Machine-learning estimates, not calculations

{"compound": "cubic V(100)/tetragonal Pt2Si(101)", "method": "ML-r²SCAN+rVV10", "W_sep [J m-2]": 3.9}
{"compound": "tetragonal In(001)/orthorhombic Ir2Si(001)", "method": "ML-r²SCAN+rVV10", "W_sep [J m-2]": 2.6}
{"compound": "Pm-3m RuAl(110) on Pm-3m TmIn3(110)", "method": "ML-r²SCAN+rVV10", "W_sep [J m-2]": 2.8}
{"compound": "rhombohedral PtCoO2(0001)/trigonal IrGe4(0001)", "method": "ML-r²SCAN+rVV10", "W_sep [J m-2]": 4.6}
{"compound": "tetragonal Sn(110)/hexagonal Ti3Se4(10-10)", "method": "ML-r²SCAN+rVV10", "W_sep [J m-2]": 1.2}
{"compound": "TaN(10-11) (P-62m)/monoclinic CoGe(110)", "method": "ML-r²SCAN+rVV10", "W_sep [J m-2]": 3.2}
{"compound": "Fm-3m ScB12(110) on P-43m Cu3VS4(110)", "method": "ML-r²SCAN+rVV10", "remark": "this method failed a lab check: work of separation", "W_sep [J m-2]": 1.8}
{"compound": "tetragonal K2MgH4(001)/rhombohedral TlBiS2(01-12)", "method": "ML-r²SCAN+rVV10", "W_sep [J m-2]": 0.3}
{"compound": "cubic Nb3Sn(110)/cubic SrTiO3(110)", "method": "ML-r²SCAN+rVV10", "remark": "this method failed a lab check: work of separation", "W_sep [J m-2]": 2.4}
{"compound": "R-3m PdCoO2(01-12) on Fm-3m NiO(100)", "method": "ML-r²SCAN+rVV10", "remark": "this method failed a lab check: work of separation", "W_sep [J m-2]": 1.9}
{"compound": "rhombohedral CdCN2(01-12)/cubic NaBr(110)", "method": "ML-r²SCAN+rVV10", "W_sep [J m-2]": 0.4}
{"compound": "tetragonal BaTiO3(100)/cubic ZnAl2O4(100)", "method": "ML-r²SCAN+rVV10", "W_sep [J m-2]": 2.4}